formula; space group; theory; ionisation energy [eV]
NaLi3ZrTeSe3(0 0 1) surface; P212121, orthorhombic; ML-r2SCAN+rVV10; 5.47
RaY(BO3)F2(10-12) surface; P-62c, hexagonal; ML-r²SCAN; 5.38